Estimated by a model fitted to DFT

We ran ML-predicted HSE06 hybrid DFT on the molybdenum–vacancy complex (Mo_{Hf}–V_{Hf}) in o-HfO2 in #29 (remark: shallow levels aren't counted) and found that its (7-/8-) CTL above the VBM is 5.73 eV.